At the ML-r2SCAN+rVV10 level, bilayer VTe2 (remark: this method failed a lab check) shows a work of adhesion of 0.361 J m⁻².

At the ML-r²SCAN level, a (012)-oriented triclinic SrCa₇Al₄Sb₄Ru₁₆ surface (P1̄) shows an E_surf of 1.28 J m⁻².

According to ML-r2SCAN+rVV10 with HSE06 band edges, the Pnma SrTa₂O₆(101)/P1̄ Bi₄O₇(010) interface has a valence band offset ΔE_v (positive if lower in Bi₄O₇) of -0.89 eV.

According to ML-HSE, the Ir_Mg defect in tetragonal Mg₃ZnTe₂Se₂ (I4₁/a) (remark: further charges may be stable) has a (0/-) level relative to the valence band maximum of 1.80 eV.

At the ML-r²SCAN level, Ca2MnPt2 (Immm) shows an estimated band-gap energy of 0.00 eV.

At the ML-HSE level, cubic Pb₂FeVO₆ (Fm3̄m) shows an estimated band-gap energy of 2.37 eV.

According to ML-r2SCAN+rVV10 with HSE06 band edges, Sn(100) in contact with LaPO₄(001) has a Schottky barrier height for electrons of 3.18 eV.

At the ML-HSE level, the Te_Cu defect in monoclinic CuIn₅Te₈ (C2) (remark: further charges may be stable) shows a (+/0) level relative to the valence band maximum of 0.60 eV.